Estimates, from a fitted model

# ML-estimated bandgap [eV]
Rb2Hg3Te4, 1.59
CsKAs2O6, 4.79
MgAs2, 1.58
GeC, 2.58
Zn0.04Ni0.96F2, 6.12
Tb4TiSe4S0.2O3.8, 0.27
Ge2Se3Te2F2, 1.67
Na0.5Sr0.03SiPb1.72S4, 2.26